Estimates for ideal, clean interfaces

ML-predicted r2SCAN+rVV10 run on P63/mmc Ti2AlN(0001) on P6/mmm TiB2(10-12) finished: ideal work of separation (W_sep) = 4.49 J m-2
ML-predicted r2SCAN+rVV10 run on cubic HoTl(110) with a tetragonal PdHg(110) overlayer finished: ideal work of separation (W_sep) = 2.16 J m-2
ML-predicted r2SCAN+rVV10 run on orthorhombic FeP2(010) with a rhombohedral LaAlO3(10-14) overlayer finished: ideal work of separation (W_sep) = 1.12 J m-2
ML-predicted r2SCAN+rVV10 run on tetragonal ZnF2(100) with a cubic TbMg(110) overlayer (remark: this method failed a lab check: work of separation) finished: ideal work of separation (W_sep) = 3.21 J m-2
ML-predicted r2SCAN+rVV10 run on orthorhombic GaO2H(100) with an orthorhombic HfGe2(001) overlayer (remark: this method failed a lab check: work of separation) finished: ideal work of separation (W_sep) = 0.72 J m-2
ML-predicted r2SCAN+rVV10 run on trigonal MgI2(0001) with a hexagonal NbSe2(0001) overlayer (remark: this method failed a lab check: work of separation) finished: ideal work of separation (W_sep) = 0.23 J m-2
ML-predicted r2SCAN+rVV10 run on trigonal Li2CeN2(0001) with a W(111) [Pm-3n] overlayer (remark: this method failed a lab check: work of separation) finished: ideal work of separation (W_sep) = 2.79 J m-2
ML-predicted r2SCAN+rVV10 run on cubic RuAl(110) with a hexagonal Zr5Al3C(10-11) overlayer finished: ideal work of separation (W_sep) = 3.76 J m-2
ML-predicted r2SCAN+rVV10 run on cubic LaS(100) with a cubic Rh2P(110) overlayer finished: ideal work of separation (W_sep) = 2.06 J m-2
ML-predicted r2SCAN+rVV10 run on cubic CoSi2(111) with a cubic Cr3Si(111) overlayer finished: ideal work of separation (W_sep) = 5.09 J m-2
ML-predicted r2SCAN+rVV10 run on hexagonal Pd2Ge(11-21) with an orthorhombic ZrSi2(001) overlayer finished: ideal work of separation (W_sep) = 2.88 J m-2
ML-predicted r2SCAN+rVV10 run on orthorhombic SrNbO3(010) with an orthorhombic Cr3C2(001) overlayer finished: ideal work of separation (W_sep) = 3.54 J m-2
ML-predicted r2SCAN+rVV10 run on rhombohedral Ge4As2Te7(0001) with a cubic LaZn(110) overlayer (remark: this method failed a lab check: work of separation) finished: ideal work of separation (W_sep) = 1.46 J m-2
ML-predicted r2SCAN+rVV10 run on Sr(001) on PtCoO2(11−20) (delafossite structure) (remark: this method has passed no lab check, and failed one on pairs that react) finished: separation work = 2.56 J m-2
ML-predicted r2SCAN+rVV10 run on C2/c SrGa4O7(100) on P42/mnm ZnF2(101) finished: ideal work of separation (W_sep) = 1.51 J m-2
ML-predicted r2SCAN+rVV10 run on tetragonal SrWO4(001) with an orthorhombic BaCO3(101) overlayer finished: ideal work of separation (W_sep) = 0.71 J m-2